Note: every value here is a machine-learned estimate of the named method's result; none was calculated or measured. Some random noise has been added.

With the ML-predicted r2SCAN functional, the dopant segregation energy (positive if the dopant prefers the semiconductor interior to every interface site) for the O interstitial placed at the YGa-on-Si(111) interface (remark: an idealized interface) works out to -2.1 eV.
Method: ML-predicted r2SCAN; property: relaxed separation work (lower of the values for leaving the impurity on the film or on the substrate); structure: Pt(001) in contact with Si2N2O(110) (sinoite structure) across an interface containing 11.9 atoms of S per square nanometre (remark: not checked against measurements); value: about 0.6 J/m2.
Within the ML-predicted r2SCAN approximation, the segregation energy (minimum dopant energy over interface sites minus its energy within the semiconductor) for the Bi-on-Ge substitution at the junction of Hf5Si3 and Ge(111) (remark: an idealized interface) takes the value -1.4 eV.
Modelling a complex of one Ru atom in place of a host Al atom and S on the O sublattice at nearest-neighbour separation in Al2O3 (R-3c) (remark: all defects neutral) with ML-predicted HSE06, one finds that the binding energy is 1.4 eV.
Result for substitutional As on the Ge site and one vanadium atom in place of a host Ge atom side by side in SiGe (F-43m), ML-predicted HSE06 level, pair binding strength (energy by which the neutral pair lies below its separate neutral constituents): 0.45 eV.
For a defect pair in Ge (Fd-3m) with the N_i defect next to the Hf interstitial, the binding energy (neutral pair relative to its separate neutral parts, positive if bound) at the ML-predicted HSE06 level of theory is about 2.99 eV.
Question: For a pair of adjacent defects in hexagonal La2O3 comprising one Pt atom in an interstitial position and a vacancy on the O sublattice, what is the binding energy (separated minus paired, all defects neutral) in ML-predicted HSE06? Answer: about 3.7 eV.
Question: For a complex of the Ag_i defect and the Au interstitial at nearest-neighbour separation in zinc-blende GaAs, what is the defect binding energy (pair and separate parts all uncharged, positive means bound) in ML-predicted HSE06? Answer: about 1.5 eV.
For a single Se atom replacing Si in the interfacial region of Ca (fcc)/SiGe(110) (remark: an idealized interface), ML-predicted r2SCAN gives the segregation energy (best interface site versus semiconductor bulk, negative values favour pile-up) as -2.8 eV.
Entry for Li at an interstitial site paired with one Br atom in place of a host O atom at nearest-neighbour distance in quartz-type GeO2: ML-predicted HSE06 pair binding energy (energy of the isolated neutral defects minus that of the neutral pair) = about 0.1 eV.
The ML-predicted r2SCAN segregation energy for C at an interstitial site at the boundary between SiGe(110) and a film of Hf4CuSi4 (remark: an idealized interface) is -2.06 eV.
For Cd occupying one Zr site paired with F at a site normally held by O at nearest-neighbour distance in ZrO2, ML-predicted HSE06 gives the complex binding energy (sum of the two neutral formation energies minus that of the neutral pair) as 5.2 eV.
Property: pair binding strength (energy by which the neutral pair lies below its separate neutral constituents); system: a single Ru interstitial and Mn substituting for Ga in adjacent positions in the InGaAs2 lattice; ML-predicted HSE06 value: about 1.08 eV.
